A fitted model's guesses for possibly hypothetical materials (not first-principles results):

When Ir$_{3}$Fe$_{2}$In$_{2}$Mn$_{7}$Zr$_{2}$ (F$\bar{4}$3m) is calculated with ML-DFT-r2SCAN, the bulk modulus is 126 GPa.